Task: estimate the ML-r2SCAN meta-GGA result for YRhIn in Pnma.
Answer: unscreened plasma frequency 3.63 eV

Q: What does ML-r2SCAN meta-GGA give for Ca2NiAl8 in P4/mmm?
A: The unscreened plasma frequency is 4.92 eV.

Q: What does ML-r²SCAN+rVV10 give for Ca3SnTeSe4 in Cmcm?
A: The hole effective mass m_h* is 0.74 m_e.

Task: estimate the ML-r²SCAN+rVV10 result for hexagonal TaB2(10-11) deposited on orthorhombic Cu2SnTe3(010) (remark: this method failed a lab check).
Answer: work of separation 0.94 J/m²

Task: estimate the ML model of a dielectric-dependent hybrid + SOC result for the junction between BaHf0.25Ge0.75O3 and LaGa0.75Sc0.25O3 grown on BiAl0.25Sc0.75O3(001) (remark: this method failed a lab check).
Answer: CBO (LaGa0.75Sc0.25O3 − BaHf0.25Ge0.75O3) 2.77 eV

Q: What does ML-r²SCAN+rVV10 with HSE06 band edges give for Ag(111) on La-ended La2SiO5(010) (X1 oxyorthosilicate structure)?
A: The electron Schottky barrier is 2.65 eV.

Task: estimate the ML-r²SCAN+D3 result for amorphous Te-Ga-Ge (7 at.% Ga and 7 at.% Ge, balance Te) (remark: a learned potential made the glass).
Answer: energy of formation per atom 0.04 eV atom⁻¹

Q: What does ML-r2SCAN meta-GGA give for the GaP(100)/CuTe interface?
A: The interfacial energy σ is 0.63 J/m².

Task: estimate the ML model of a learned potential result for amorphous Se-Ge-S-Sb (26 at.% Ge, 9 at.% S and 7 at.% Sb, balance Se).
Answer: specific mass 3.99 g/cm3

Task: estimate the ML-r2SCAN meta-GGA result for La3OsC4 in Immm.
Answer: unscreened plasma frequency 2.95 eV

Task: estimate the ML-r2SCAN meta-GGA result for the (001) surface of KZn2O2 in P-4m2.
Answer: surface energy γ 0.29 J/m²

Task: estimate the ML-r2SCAN meta-GGA result for TiCo3 on α-Ga2O3(0001).
Answer: interfacial energy σ -0.67 J/m²